Properties predicted by machine learning for possibly hypothetical materials (not first-principles results).

When a crystalline NbWC2 gate electrode on a-ZrO2, with 4.5 O/nm² at the interface is calculated with ML-r²SCAN (remark: a learned potential made the glass), the ideal work of separation with unrelaxed surfaces is 3.08 J m⁻².

When an isolated Rh impurity in fcc Cu is calculated with ML-r²SCAN, the solution energy relative to the elemental solute is 0.00 eV.

We ran an ML model of a dielectric-dependent hybrid+SOC on a PbSnO3/KNbO3 heterostructure grown on YInO3(001) (remark: this method failed a lab check) and found that its valence band offset (PbSnO3 relative to KNbO3) is 0.34 eV.

When the interface between Pd5B2 and ZnS(001) is calculated with ML-r²SCAN with HSE06 band edges (remark: this method failed a lab check), the barrier height ΦBn is 1.48 eV.

When largely disordered SbSr on amorphous ZrO2 is calculated with ML-r²SCAN (remark: a learned potential made the glass; this method failed a lab check), the EWF is 3.64 eV.

When orthorhombic TiP2S6(110) covered by cubic CoGa(110) is calculated with ML-r²SCAN+rVV10 (remark: this method failed a lab check), the interfacial work of separation is 0.87 J m⁻².

When Li2Se4TaV in P-6m2, No. 187 is calculated with ML-HSE, the estimated VBM–CBM gap is 0.77 eV.

We ran ML-r²SCAN on Ti2Ga on 4H-SiC(000-1) and found that its interfacial energy per unit area (γ_int) is 1.17 J m⁻².

We ran ML-r²SCAN on the (10-17) C2N2SrZr3 surface in R-3m, No. 166 and found that its vacuum work function is 2.41 eV.

When a vacant Se site in MgSe in Fm-3m, No. 225 is calculated with ML-DD-RSH-CAM (remark: further charges may be stable), the (+/0) level relative to the valence band maximum is 2.46 eV.

When the trigonal PtSe2(0001)/Ga4CO4(110) [Cmc2_1] interface is calculated with ML-r²SCAN+rVV10 with HSE06 band edges (remark: this method failed a lab check), the barrier height ΦBn is 1.70 eV.

When Si0.95Zr0.05O1.56N0.3 glass is calculated with ML-r²SCAN (remark: a learned potential made the glass), the DC dielectric constant is 4.86.